Machine-learning estimates, not calculations

rutile TiO2, complex of W replacing a Ti atom and a F interstitial by estimated HSE06 (remark: shallow levels aren't counted) -> ε(-1/-2) above the valence band maximum 3.35 eV
InP, +2 state of Ni on interstitial sites, zinc-blende by surrogate r2SCAN -> activation energy for migration 0.89 eV